Estimated by a model fitted to DFT

the Al(001)–Ti-terminated Ti2GaC(0001) interface was studied in estimated r²SCAN+rVV10 (remark: this method has passed no lab check, and failed one on pairs that react), where its reversible work per unit area to separate the interface into two free surfaces equals 4.1 J/m^2.

Within estimated r²SCAN+rVV10, a HfB2(0001)/LaOF(101) stack (remark: this method failed a lab check: work of separation) is found to have a work per unit area to separate the interface into two free surfaces of 1.7 J/m^2.

Within estimated r²SCAN+rVV10, a NbSb2(001)/BaI2(101) stack (remark: this method failed a lab check: work of separation) is found to have a work per unit area to separate the interface into two free surfaces of 0.7 J/m^2.

Mg(0001) on CaO(001) (rock salt structure) was studied in estimated r²SCAN+rVV10 (remark: this method failed a lab check: a work of adhesion's change between two substrates), where its reversible work per unit area to separate the interface into two free surfaces equals 0.5 J/m^2.